Cs2SiSe3 (Cmc2_1) | ML-DFT (r2SCAN) (remark: without LO-TO splitting) | highest-frequency Γ mode without LO–TO splitting: 478 1/cm
Cd3MgO4 (P-43m) | ML-DFT (r2SCAN) (remark: without LO-TO splitting) | highest-frequency Γ mode without LO–TO splitting: 523 1/cm
scandium oxyiodide (P4/nmm) | ML-r2SCAN+rVV10 (remark: without LO-TO splitting) | highest-frequency Γ mode without LO–TO splitting: 571 1/cm
potassium niobate (Pc) | ML-DFT (r2SCAN) (remark: without LO-TO splitting) | highest-frequency Γ mode without LO–TO splitting: 873 1/cm
Ta2Ni2Ag2Se6S (Cmcm) | ML-DFT (r2SCAN) (remark: without LO-TO splitting) | highest-frequency Γ mode without LO–TO splitting: 358 1/cm
GeMoSe5 (P-1) | ML-r2SCAN+rVV10 (remark: without LO-TO splitting) | highest-frequency Γ mode without LO–TO splitting: 341 1/cm
K12Ba3SrGe9O28 (Ama2) | ML-DFT (r2SCAN) (remark: without LO-TO splitting) | highest-frequency Γ mode without LO–TO splitting: 836 1/cm
AgRb2PBr6 (P-1) | ML-DFT (r2SCAN) (remark: without LO-TO splitting) | highest-frequency Γ mode without LO–TO splitting: 309 1/cm
nitrogen pentachloride (Pbcm) | ML-r2SCAN+rVV10 (remark: without LO-TO splitting) | highest-frequency Γ mode without LO–TO splitting: 997 1/cm
BeIn2Si5S12 (P1) | ML-r2SCAN+rVV10 (remark: without LO-TO splitting) | highest-frequency Γ mode without LO–TO splitting: 652 1/cm
Ni15Se24S8 (Amm2) | ML-PBEsol+U (remark: without LO-TO splitting) | highest-frequency Γ mode without LO–TO splitting: 401 1/cm
Ti8PtSr7O24 (P4mm) | ML-r2SCANh (remark: without LO-TO splitting) | highest-frequency Γ mode without LO–TO splitting: 868 1/cm
FeBaGe2B (Ama2) | ML-DFT (r2SCAN) (remark: without LO-TO splitting) | highest-frequency Γ mode without LO–TO splitting: 644 1/cm
AlEr2O3N (I4mm) | ML-DFT (r2SCAN) (remark: without LO-TO splitting) | highest-frequency Γ mode without LO–TO splitting: 756 1/cm
La4SbO4Cl (Cmmm) | ML-DFT (r2SCAN) (remark: without LO-TO splitting) | highest-frequency Γ mode without LO–TO splitting: 496 1/cm
CaAlReWO8 (P21/m) | ML-DFT (r2SCAN) (remark: without LO-TO splitting) | highest-frequency Γ mode without LO–TO splitting: 879 1/cm
Mo2La5Se12 (P1) | ML-r2SCAN+U (remark: without LO-TO splitting) | highest-frequency Γ mode without LO–TO splitting: 267 1/cm
LiAlCr4GeS9 (Cc) | ML-DFT (r2SCAN) (remark: without LO-TO splitting) | highest-frequency Γ mode without LO–TO splitting: 424 1/cm
zinc silicon phosphide (P-4m2) | ML-DFT (r2SCAN) (remark: without LO-TO splitting) | highest-frequency Γ mode without LO–TO splitting: 494 1/cm
Zr6KTe8Se2 (P-3) | ML-r2SCAN+rVV10 (remark: without LO-TO splitting) | highest-frequency Γ mode without LO–TO splitting: 246 1/cm
Ca4TeS3 (C2/m) | ML-r2SCAN+rVV10 (remark: without LO-TO splitting) | highest-frequency Γ mode without LO–TO splitting: 289 1/cm
Al2ZnGeN4 (I-4) | ML-DFT (r2SCAN) (remark: without LO-TO splitting) | highest-frequency Γ mode without LO–TO splitting: 764 1/cm
barium trimolybdate (P2_1/c) | ML-DFT (r2SCAN) (remark: without LO-TO splitting) | highest-frequency Γ mode without LO–TO splitting: 985 1/cm
V3Ca10C2O20 (C222) | ML-r2SCAN+U (remark: without LO-TO splitting) | highest-frequency Γ mode without LO–TO splitting: 1615 1/cm